# Output of a DFT surrogate (not calculations)

[ML-HSE06 + SOC] interface of GaAs0.125P0.625Sb0.25 with In0.8125Ga0.1875P (substrate: GaAs(001)) (remark: this method failed a lab check): valence band offset Ev(first layer) − Ev(second layer) = 0.44 eV
[ML-HSE06 + SOC] interface of cadmium telluride with Hg0.125Mg0.875Te (substrate: CdTe(110)) (remark: this method failed a lab check): valence band offset Ev(first layer) − Ev(second layer) = 0.49 eV